Estimates, from a fitted model

# ML-estimated volume per atom [Å³]; ML-estimated Debye characteristic temperature [K]; ML-estimated total thermal conductivity [W/(m K)]; ML-estimated melting point [K]; ML-estimated modulus of elasticity [GPa]
Cs3Sc3Tl7PF24 = 18.9 186 0.499 900 33
RhC6O6 = 16.3 231 5.8 530 17
KDySnS4 = 27 208 1.31 1200 38
H9C6PNClO = 10.7 262 1.95 410 13
InS8NO8 = 18.3 246 1.45 560 28
Eu6Ti2S7O6 = 17.4 312 2.06 1800 110
EuTe3H5SO6 = 13.9 236 1.42 690 39
GdAl7Pd3 = 16.6 395 23.0 1600 170
In3Ag3Zn2P6 = 21 260 1.92 1100 80
Hf2Mg5N6 = 11.4 595 5.7 2200 280
AlBH5NO9V2 = 9.9 509 2.17 940 80
RbK2ScAs2O8 = 15.6 379 1.88 1500 77
SmNbAl3Cu = 18.0 413 20.6 1500 170
YMnS2.96Sn0.04 (Pnma) = 20 324 1.38 1500 80
Nb2MoO6 = 11.6 526 3.22 1900 220
Eu2ZnSe3 = 27 213 1.27 1500 63